Approximate values: calculated results with some random noise added.

Approximate r2SCAN predicts the upper bound on the migration barrier in the (2 0 1) plane for Cl migration by the interstitial mechanism in Al2O3 (C2/m, θ-phase, charge -1) to be about 3.66 eV.
Within approximate r2SCAN, the E_m (3D, upper bound) for O diffusing interstitially in ordered zincblende In₀.₅Ga₀.₅As (q=0) comes to about 2.45 eV.
The approximate r2SCAN number for the upper bound on the migration barrier in the (2 0 1̄) plane of W diffusing interstitially in β-Ga₂O₃ (q=+6) (remark: r2SCAN's barrier changed by +0.30 eV from the smaller supercell to the larger, so it may not be converged in the cell's size; The r2SCAN search in 90 sites also met a path whose top is at only about 1.7 eV) is about 3.6 eV.
Entry for Mn migration by the interstitial mechanism in La2O3 (P-3m1, hexagonal, charge +2, unpaired electrons: 5) (remark: The lowest form's or the saddle's largest moves, in the smaller cell and then in HSE06, add up to over 0.8 Å, so HSE06's value is less sure): approximate r2SCAN E_m (3D, upper bound) = 2.3 eV.
Turning to O diffusing interstitially in GaN (q=0), the approximate r2SCAN E_m (3D, upper bound) amounts to about 2.0 eV.
